Estimates for ideal, clean interfaces

With surrogate r2SCAN+rVV10, we obtain for tantalum carbide (100) with a lanthanum bismuthide (100) overlayer a work of separation of 1.13 J/m².

Calculations on P-62m Yb3Si5(10-11) on P213 PdGa(110) with surrogate r2SCAN+rVV10 yield a work of separation of 2.47 J/m².

Calculations on CaZn2As2 (0001) with a tantalum nitride (10-10) (P-6m2) overlayer with surrogate r2SCAN+rVV10 (remark: this method failed a lab check: work of separation) yield a work of separation of 0.72 J/m².

Calculations on zinc fluoride (110) with a rhenium (10-10) overlayer with surrogate r2SCAN+rVV10 (remark: this method failed a lab check: work of separation) yield a work of separation of 1.19 J/m².

Calculations on I4/mcm W5Si3(100) on P213 RuSi(100) with surrogate r2SCAN+rVV10 (remark: this method failed a lab check: work of separation) yield a work of separation of 3.67 J/m².

With surrogate r2SCAN+rVV10, we obtain for I4/mmm MoSi2(101) on P63/mmc C(0001) a work of separation of 0.38 J/m².

With surrogate r2SCAN+rVV10, we obtain for tetragonal molybdenum dioxide (100) with an YAg (110) overlayer a work of separation of 2.77 J/m².

With surrogate r2SCAN+rVV10, we obtain for lanthanum dihydride (111) with a niobium (111) overlayer a work of separation of 2.14 J/m².

With surrogate r2SCAN+rVV10, we obtain for zirconium diboride (0001) with a ScPd3 (110) overlayer a work of separation of 4.74 J/m².

Calculations on TaRuSb (110) with a lithium fluoride (100) overlayer with surrogate r2SCAN+rVV10 yield a work of separation of 0.52 J/m².

With surrogate r2SCAN+rVV10, we obtain for praseodymium scandate (001) with a tin dioxide (100) overlayer a work of separation of 2.42 J/m².

Calculations on bismuth (0001) bonded to lead fluoride (110) (fluorite type) with surrogate r2SCAN+rVV10 (remark: this method failed a lab check: a work of adhesion's change between two substrates) yield a work of separation of 0.24 J/m².

With surrogate r2SCAN+rVV10, we obtain for P4mm BaTiO3(110) on P63/mmc InGaO3(11-20) a work of separation of 1.51 J/m².

Calculations on barium tungstate (101) with a silica (110) (I-42d) overlayer with surrogate r2SCAN+rVV10 yield a work of separation of 1.39 J/m².

With surrogate r2SCAN+rVV10, we obtain for nickel antimonide (10-10) with a LaRu2 (100) overlayer a work of separation of 2.61 J/m².

Calculations on sodium bismuthate (0001) with a nickel subsulfide (10-11) overlayer with surrogate r2SCAN+rVV10 (remark: this method failed a lab check: work of separation) yield a work of separation of 0.76 J/m².

With surrogate r2SCAN+rVV10, we obtain for tungsten carbide (11-20) with a HgIn (01-12) overlayer a work of separation of 2.31 J/m².

Calculations on ditungsten boride (001) with a CuAu (001) overlayer with surrogate r2SCAN+rVV10 yield a work of separation of 4.85 J/m².

Calculations on Ni3Sn4 (001) with a scandium monotelluride (10-13) overlayer with surrogate r2SCAN+rVV10 yield a work of separation of 1.85 J/m².

Calculations on magnesium bismuthate (110) with a dirhodium phosphide (110) overlayer with surrogate r2SCAN+rVV10 (remark: this method failed a lab check: work of separation) yield a work of separation of 2.92 J/m².

Calculations on gallium (111) with a sodium (110) overlayer with surrogate r2SCAN+rVV10 yield a work of separation of 1.16 J/m².

With surrogate r2SCAN+rVV10, we obtain for aluminum phosphide (100) with a LaCu2 (10-11) overlayer (remark: this method failed a lab check: work of separation) a work of separation of 2.06 J/m².

Calculations on DyNiSb (110) with a boron phosphide (110) overlayer with surrogate r2SCAN+rVV10 yield a work of separation of 2.04 J/m².

With surrogate r2SCAN+rVV10, we obtain for P63/mcm Hf5Si3(10-10) on P63/mmc Ta4AlC3(0001) a work of separation of 4.61 J/m².